Estimates from a network trained on simulations (not simulated directly).

Task: estimate the ML-HSE06 + spin-orbit coupling result for In0.25Ga0.75As/In0.8125Ga0.1875P on AlAs0.875Sb0.125(001) (remark: this method failed a lab check).
Answer: valence band offset (In₀.₂₅Ga₀.₇₅As relative to In₀.₈₁₂₅Ga₀.₁₈₇₅P) 0.4 eV

Task: estimate the ML-HSE06 + spin-orbit coupling result for InₓGa₁₋ₓAs (x = 0.6875)/ZnₓMg₁₋ₓTe (x = 0.75) on a (001) ZnTe substrate (remark: this method failed a lab check).
Answer: valence band offset (In₀.₆₈₇₅Ga₀.₃₁₂₅As relative to Zn₀.₇₅Mg₀.₂₅Te) 0.3 eV

Q: What does ML-HSE06 + spin-orbit coupling give for In0.4375Al0.5625As/Al0.9375Ga0.0625As on AlAs0.75Sb0.25(001) (remark: this method failed a lab check)?
A: The valence band offset (In₀.₄₃₇₅Al₀.₅₆₂₅As relative to Al₀.₉₃₇₅Ga₀.₀₆₂₅As) is 0.2 eV.

Q: What does ML-HSE06 + spin-orbit coupling give for In₀.₀₆₂₅Al₀.₉₃₇₅As₀.₈₇₅Sb₀.₁₂₅/AlAs₁₋ₓSbₓ (x = 0.4375) on a (001) In₀.₁₈₇₅Al₀.₈₁₂₅As substrate (remark: this method failed a lab check)?
A: The valence band offset (In₀.₀₆₂₅Al₀.₉₃₇₅As₀.₈₇₅Sb₀.₁₂₅ relative to AlAs₀.₅₆₂₅Sb₀.₄₃₇₅) is -0.4 eV.

Q: What does ML-HSE06 + spin-orbit coupling give for ZnₓCd₁₋ₓSe (x = 0.8125)/InₓGa₁₋ₓAs (x = 0.25) on a (001) Si₀.₅Ge₀.₅ substrate (remark: this method failed a lab check)?
A: The valence band offset (Zn₀.₈₁₂₅Cd₀.₁₈₇₅Se relative to In₀.₂₅Ga₀.₇₅As) is -0.9 eV.

Q: What does ML-HSE06 + spin-orbit coupling give for MgS₁₋ₓTeₓ (x = 0.5625)/GaAs₁₋ₓSbₓ (x = 0.625) on a (001) ZnTe substrate (remark: this method failed a lab check)?
A: The valence band offset (MgS₀.₄₃₇₅Te₀.₅₆₂₅ relative to GaAs₀.₃₇₅Sb₀.₆₂₅) is -1.5 eV.

Task: estimate the ML-HSE06 + spin-orbit coupling result for Si₁₋ₓGeₓ (x = 0.6875)/InₓGa₁₋ₓP (x = 0.625) on a (001) GaAs substrate (remark: this method failed a lab check).
Answer: valence band offset (Si₀.₃₁₂₅Ge₀.₆₈₇₅ relative to In₀.₆₂₅Ga₀.₃₇₅P) 0.7 eV

Q: What does ML-HSE06 + spin-orbit coupling give for InAs₁₋ₓPₓ (x = 0.9375)/Ga₀.₇₅Al₀.₂₅As₀.₇₅Sb₀.₂₅ on a (001) InAs substrate (remark: this method failed a lab check)?
A: The valence band offset (InAs₀.₀₆₂₅P₀.₉₃₇₅ relative to Ga₀.₇₅Al₀.₂₅As₀.₇₅Sb₀.₂₅) is -0.5 eV.

Q: What does ML-HSE06 + spin-orbit coupling give for ZnTe/Hg₀.₂₅Zn₀.₆₂₅Mg₀.₁₂₅S₀.₅Se₀.₅ on a (110) GaAs substrate (remark: this method failed a lab check)?
A: The valence band offset (ZnTe relative to Hg₀.₂₅Zn₀.₆₂₅Mg₀.₁₂₅S₀.₅Se₀.₅) is 1.3 eV.

Task: estimate the ML-HSE06 + spin-orbit coupling result for HgₓMg₁₋ₓTe (x = 0.6875)/Zn₀.₄₃₇₅Cd₀.₀₆₂₅Mg₀.₅Te on a (001) CdTe substrate (remark: this method failed a lab check).
Answer: valence band offset (Hg₀.₆₈₇₅Mg₀.₃₁₂₅Te relative to Zn₀.₄₃₇₅Cd₀.₀₆₂₅Mg₀.₅Te) 0.4 eV

Task: estimate the ML-HSE06 + spin-orbit coupling result for Si0.625Ge0.25Sn0.125/Ge on Si0.6875Ge0.3125(110) (remark: this method failed a lab check).
Answer: valence band offset (Si₀.₆₂₅Ge₀.₂₅Sn₀.₁₂₅ relative to Ge) -0.4 eV

Q: What does ML-HSE06 + spin-orbit coupling give for CdTe/Hg₀.₃₇₅Cd₀.₆₂₅S₀.₃₁₂₅Te₀.₆₈₇₅ on a (001) CdTe substrate (remark: this method failed a lab check)?
A: The valence band offset (CdTe relative to Hg₀.₃₇₅Cd₀.₆₂₅S₀.₃₁₂₅Te₀.₆₈₇₅) is -0.1 eV.

Task: estimate the ML-HSE06 + spin-orbit coupling result for AlₓGa₁₋ₓN (x = 0.5625)/In₀.₃₁₂₅Al₀.₃₇₅Ga₀.₃₁₂₅N on a (101̄0) ZnO substrate (remark: this method failed a lab check).
Answer: valence band offset (Al₀.₅₆₂₅Ga₀.₄₃₇₅N relative to In₀.₃₁₂₅Al₀.₃₇₅Ga₀.₃₁₂₅N) -0.3 eV

Task: estimate the ML-HSE06 + spin-orbit coupling result for CdS₀.₃₇₅Se₀.₅₆₂₅Te₀.₀₆₂₅/MgS on a (001) InP substrate (remark: this method failed a lab check).
Answer: valence band offset (CdS₀.₃₇₅Se₀.₅₆₂₅Te₀.₀₆₂₅ relative to MgS) 1.4 eV

Task: estimate the ML-HSE06 + spin-orbit coupling result for In0.5Al0.1875Ga0.3125As/AlAs0.4375Sb0.5625 on InP(001) (remark: this method failed a lab check).
Answer: valence band offset (In₀.₅Al₀.₁₈₇₅Ga₀.₃₁₂₅As relative to AlAs₀.₄₃₇₅Sb₀.₅₆₂₅) -0.2 eV

Task: estimate the ML-HSE06 + spin-orbit coupling result for InAs0.3125P0.6875/In0.0625Ga0.9375Sb on GaAs0.1875Sb0.8125(001) (remark: this method failed a lab check).
Answer: valence band offset (InAs₀.₃₁₂₅P₀.₆₈₇₅ relative to In₀.₀₆₂₅Ga₀.₉₃₇₅Sb) -0.9 eV